Note: every value here is a machine-learned estimate of the named method's result; none was calculated or measured. Some random noise has been added.

For the Si_Sb substitutional defect and one P atom in place of a host Sb atom in adjacent positions in the GaSb lattice, the defect binding energy (pair and separate parts all uncharged, positive means bound) at the ML-HSE06 level of theory is -0.3 eV.
For the binding energy (energy released when two neutral defects form a neutral pair) for the nearest-neighbour pair of Si occupying one Se site and the Si-on-Zn substitution in zinc-blende ZnSe, the ML-HSE06 value is about 3.7 eV.
With exchange and correlation described by ML-HSE06, the binding energy (neutral pair relative to its separate neutral parts, positive if bound) for the nearest-neighbour pair of the N_i defect and As on the Sb sublattice in zinc-blende GaSb is about 0.6 eV.
The binding energy (cost of moving the two defects far apart, all species neutral) for the 1NN complex of the B interstitial with the vanadium-on-Ti substitution in rutile TiO2, according to ML-HSE06, is 0.4 eV.
When the first-neighbour pair formed by P on the Ga sublattice and the Li_Ga substitutional defect in wurtzite GaN is treated with ML-HSE06, the pair stabilization energy (energy saved by combining two neutral defects into a neutral complex) is 4.27 eV.
What does ML-HSE06 give for the pairwise binding energy of the 1NN complex of Sb on the C sublattice with one Mg atom in place of a host Si atom in 3C-SiC (remark: all defects neutral)? 2.6 eV.
